# Learned estimates of DFT results for real and hypothetical materials (not calculations)

| crystal | space group | theory | result |
|---|---|---|---|
| K4Al3GaTe8 | R3 | ML-DFT-HSE06 | electronic dielectric constant 5.2 |
| MgZn8Te3S6 | Imm2 | ML-DFT-r2SCAN | optical dielectric constant calculated with r2SCAN 6.1 |
| K2Pb2Mn2O7 | P-3 | ML-DFT-HSE06 | electronic dielectric constant 3.7 |
| monoclinic CaAs$_2$H$_4$O$_4$ | C2/c | ML-DFT-r2SCAN | optical dielectric constant calculated with r2SCAN 2.8 |